crystal; space group; system; functional; remark; result
RuAl(110)/La-terminated X1 oxyorthosilicate-type La₂SiO₅(010); -; -; ML-r2SCAN+rVV10; this method failed a lab check; interfacial cleavage energy 1.10 J m-2
K₅SnP₂Cl₃O₂₀(110) surface; P-1, no. 2; -; ML-r2SCAN meta-GGA; -; valence band maximum below the vacuum level 6.35 eV
Rb₂TiBr₅Cl; I4mm, no. 107; -; ML-r2SCAN+rVV10; -; effective mass of holes 1.28 mₑ
Y₈Zr₄ScBi₂Te₂₄; R-3m, no. 166; scandium–zirconium anti-site defect pair, charge: 0; ML-r2SCAN meta-GGA; -; formation energy of a close antisite pair -0.13 eV
glassy Te₀.₇₅La₀.₁₆Al₀.₀₉Ox; -; -; an ML model of a learned potential; -; mass density 4.82 g cm⁻³
LaAgGeSi2; P63mc; -; ML-r2SCAN meta-GGA; -; bulk modulus K 83 GPa
AgTbSe2; R-3m; (0001) surface, from the bulk band edges; ML-r2SCAN meta-GGA; 4f levels left out; valence band maximum below the vacuum level 4.66 eV
ScSeF; Cmcm; (310) surface; ML-r2SCAN meta-GGA; -; surface energy γ 0.47 J m-2
glassy silicon yttrium oxynitride (Si₀.₆₁Y₀.₃₉O₀.₂₅₈N₁.₀₃₁); -; -; ML-r2SCAN meta-GGA; a learned potential made the glass; static dielectric constant 14.0
glassy Ti₀.₄₁Se₀.₃₅Te₀.₂₄; -; -; ML-r2SCAN+rVV10; a learned potential made the glass; tensile modulus 46.7 GPa
Cd₂TiO₄; P4₃22, no. 95; -; ML-r2SCANh; -; electronic contribution to the dielectric constant 4.61
TlBiCoCl₆; P312, no. 149; -; ML-HSE06 hybrid DFT; -; predicted electronic band gap 3.66 eV